Rough figures, taken from calculations and perturbed at random

## monoclinic ZrO2, complex of substitutional C on the O sublattice and Nb on the Zr site
approximate HSE06 results
fixed-charge binding energy for C_O(-2) + Nb_Zr(+1) → C_O–Nb_Zr(-1): 1.42 eV

## HfO2 (Pca21), vacant Hf site and a vacant O site on neighbouring sites
approximate HSE06 results
remark: v_Hf–v_O(-4) may not be converged; v_Hf(-4) may not be converged; v_Hf can rearrange into a lower defect
binding energy of the -4 complex: 0.55 eV

## 4H-SiC, P at a C site next to S in place of one C atom
approximate HSE06 results
binding energy (positive if they attract) (P_C(+1) + S_C(0) → P_C–S_C(+1)): -0.28 eV